Properties predicted by machine learning (not simulated directly):

When Mo3PtPbO9 (space group Fmmm, No. 69) is calculated with ML-r2SCAN meta-GGA, the energy of formation is -1.8 eV per atom.
When Zn2SiGeN4 (space group P1) is calculated with ML-r2SCAN meta-GGA, the electronic permittivity by r2SCAN is 5.1.
When the (0001) surface plane of Sb6SnTe10 (space group R-3m, No. 166) (from the bulk band edges) is calculated with ML-r2SCAN+rVV10, the ionization potential is 4.6 eV.
We ran ML-r2SCAN+rVV10 on hexagonal PtSn(10-10) deposited on monoclinic La2Si2O7(001) (remark: this method failed a lab check) and found that its work of separation is 0.8 J/m².
When an amorphous SiO2–HfO2 dielectric stack incorporating a layer of Cs–Sr–O with cation fractions of 75% Cs and 25% Sr is calculated with ML-r2SCAN meta-GGA (remark: a learned potential made the glass; this method failed a lab check; the HfO2 is largely crystalline), the threshold shift is -2.06 V.
When a vacant O site (VO) in LuSc3O6 (space group C2, No. 5) is calculated with ML-HSE06 hybrid DFT (remark: further charges may be stable), the transition level above valence band (0/-1) is 5.3 eV.
We ran ML-r2SCAN+rVV10 on the lithiophosphate-type Li3PO4(010)–Pt(111) interface (remark: this method failed a lab check) and found that its work of separation is 0.7 J/m².
When amorphous Ge26As5S69 is calculated with ML-r2SCAN+D3 (remark: a learned potential made the glass), the formation energy is -0.2 eV/atom.
We ran ML-r2SCAN meta-GGA on the (10-2) surface plane of CrGa2Ru2 (space group P2_1/m, No. 11) and found that its surface energy is 1.8 J/m².
When YMgGe (space group P-62m) is calculated with ML-DFT-LDA, the energy of formation is -0.7 eV per atom.
We ran ML-r2SCAN meta-GGA on Bi8GeSi7O28 (space group P3m1, No. 156) and found that its mean electron mass is 0.8 electron masses.
We ran ML-r2SCAN meta-GGA on the (221) surface plane of Sc2Sn3 (space group Cmcm, No. 63) and found that its work function is 4.1 eV.
When the interface of Zn0.0625Cd0.9375Se with AlAs grown on Zn0.125Cd0.875Se(001) is calculated with ML-HSE06+SOC (remark: this method failed a lab check), the electron barrier from the first layer into the second is 0.7 eV.
When a dilute Ag impurity in aluminum (space group P6_3/mmc, No. 194) is calculated with ML-r2SCAN meta-GGA, the heat of solution from its element is 0.3 eV.
We ran ML-r2SCAN+rVV10 on A15 W(110) deposited on hexagonal Mg(0001) (remark: this method failed a lab check) and found that its work of separation is 3.0 J/m².
When Nb3O6N (space group Cm) is calculated with ML-HSE06 hybrid DFT, the electronic permittivity is 5.3.
We ran ML-r2SCAN+rVV10 on aluminum magnesium oxynitride glass (Mg/(Al+Mg) = 0.2, N/(N+O) = 0.26) (remark: a learned potential made the glass) and found that its formation energy is -2.6 eV/atom.
When Pnma Co2Si(101) on I41/a CaZnF4(112) is calculated with ML-r2SCAN+rVV10 with HSE06 band edges (remark: this method failed a lab check), the electron barrier is 2.4 eV.
When Mg4ZrTe(CN2)2N4 (space group P2/m, No. 10) is calculated with ML-DFT (PBEsol), the bulk modulus is 87 GPa.
When the interface of K0.5Na0.5Nb0.5Sb0.5O3 with CaSnO3 grown on AgTa0.75Nb0.25O3(001) is calculated with an ML model of a dielectric-dependent hybrid+SOC (remark: this method failed a lab check), the hole barrier from the first layer into the second is 0.3 eV.
When ML MoTe2/Mo(111) is calculated with ML-r2SCAN+rVV10 with HSE06 band edges (remark: this method failed a lab check), the electron barrier is 0.6 eV.
When amorphous Si0.93Sc0.07O0.326N1.092 is calculated with ML-r2SCAN+rVV10 (remark: a learned potential made the glass), the formation energy is -1.5 eV/atom.
When SbAsSSe2 (space group R3m, No. 160) is calculated with ML-r2SCAN+rVV10 (remark: without LO-TO splitting), the top optical phonon is 282 cm⁻¹.
When amorphous Ti52Zr41Ba7 oxide is calculated with ML-r2SCAN meta-GGA (remark: a learned potential made the glass), the static dielectric constant is 25.
When the Al_Ru + Ru_Al antisite pair in RuAlC (space group Cmcm, No. 63) (charge: 0) is calculated with ML-r2SCAN+rVV10, the energy to exchange two nearby atoms is 2.1 eV.
We ran ML-r2SCAN meta-GGA on the (103) surface plane of EuRu2As2 (space group I4/mmm, No. 139) and found that its work function is 4.1 eV.
We ran ML-r2SCAN+rVV10 on amorphous (ZrO2)0.61(ZnO)0.39 (remark: a learned potential made the glass) and found that its formation energy is -3.0 eV/atom.
When Lu on Hg's site in HgIn4As4Se (space group R3m) is calculated with ML-r2SCAN+rVV10 with HSE06 band edges (remark: further charges may be stable), the transition level above valence band (+1/0) is 0.3 eV.
We ran ML-HSE06+SOC on AlAs0.875P0.125/GaP on GaAs(001) (remark: this method failed a lab check) and found that its hole barrier from the first layer into the second is -0.3 eV.
We ran ML-r2SCAN+rVV10 on the rutile-type SnO2(101)–Ga(010) interface (remark: this method failed a lab check) and found that its work of separation is 1.9 J/m².
When a V3Pt/InGaAs2(001) Schottky contact is calculated with ML-r2SCAN meta-GGA, the interface energy is 1.0 J/m².
We ran ML-r2SCAN meta-GGA on Ag2ZnF8 (space group P4/mcc) and found that its predicted band gap is 1.4 eV.